# Learned estimates of DFT results for known or invented materials (not calculations)

With ML-r²SCAN and r²SCAN+rVV10, we obtain for Br$_{2}$Pd (P2$_{1}$/c, #14) a high-frequency dielectric constant of 6.6.
With ML-RPBE, we obtain for the (041) surface of CoNi9 (Cmcm) a RPBE adsorption energy of O of 0.1 eV.
With ML-r²SCAN with HSE06 band edges, we obtain for silicon-site boron (B$_{Si}$) in C$_{41}$Si$_{39}$ (P-4, #81) (remark: further charges may be stable) an acceptor ionization energy (0/−) of 0.3 eV.
With ML-r2SCAN meta-GGA, we obtain for the crystalline Ru$_{3}$Zr/HfO$_{2}$ interface, with 7 O/nm² at the interface (remark: a learned potential made the glass) an unrelaxed work of adhesion of 3.6 J/m^2.
With an ML model of the study of a defect (r²SCAN, against HSE06's band edges), we obtain for K on Ba's site in BaHfN2 (P4/nmm) (remark: further charges may be stable) a defect formation energy for a midgap Fermi level, minimized over the allowed atomic chemical potentials of 1.0 eV.
With ML-r2SCAN meta-GGA, we obtain for CrCoPt6 (P4/mmm) a formation energy per atom of -0.2 eV/atom.
With ML-r²SCAN+rVV10, we obtain for a film of RbF(100) on LiTa$_{3}$O$_{8}$(110) (remark: this method failed a lab check) a work of separation of 0.5 J/m^2.
Calculations on the crystalline CdTi/HfSiO$_{4}$ interface with ML-r2SCAN meta-GGA (remark: a learned potential made the glass) yield an unrelaxed work of adhesion of 1.9 J/m^2.
Calculations on CrPtS$_{4}$ (C2/m, #12) with ML-r²SCAN+rVV10 yield an estimated bandgap of 0.0 eV.
Calculations on La2Ga3Si (Fmmm) with ML-r2SCAN meta-GGA yield an incompressibility of 79 GPa.
With ML-r2SCAN meta-GGA, we obtain for a-SiO$_{2}$/(Hg,W)O$_{x}$/a-HfO$_{2}$ (interlayer with Hg:W = 50:50 and 3.6×10¹⁴ cations cm⁻²) (remark: a learned potential made the glass; this method failed a lab check; the HfO2 is largely crystalline) a ΔV$_{T}$ of -0.66 V.
Calculations on O$_{4}$SiZn$_{2}$ (Pnma, #62) with ML-HSE06 hybrid DFT (remark: without LO-TO splitting) yield a highest-frequency Γ mode without LO–TO splitting of 1007 cm^-1.